These calculated values have been blurred a little, so none is exact

{"compound": "β-Ga2O3", "space_group": "C2/m, No. 12", "system": "Be-on-Ga substitution next to a N-on-O substitution", "method": "approximate HSE06 hybrid DFT", "remark": "the host may rearrange around Be_Ga–N_O(+3)", "binding energy (positive if they attract) (Be_Ga(0) + N_O(+3) → Be_Ga–N_O(+3)) [eV]": 2.1}
{"compound": "monoclinic ZrO2", "system": "Si-on-Zr substitution next to interstitial O", "method": "approximate HSE06 hybrid DFT", "binding energy (positive if they attract) (Si_Zr(0) + O_i(+1) → Si_Zr–O_i(+1)) [eV]": 0.68}